Neural-network predictions for real and hypothetical materials (not simulated directly):

[ML-r²SCAN+rVV10] Si2TeS3 (P21): B_0 = 16 GPa